Estimated by a model fitted to DFT

At the ML-predicted HSE06 level, a H interstitial next to Mo on the Ga site in zinc-blende gallium arsenide (remark: shallow levels aren't counted) shows a transition level above valence band (+2/+1) of 0.12 eV. According to estimated HSE06, La on B's site next to Si on N's site in BN (space group F-43m) (remark: shallow levels aren't counted) has a transition level above valence band (+3/+2) of 0.85 eV.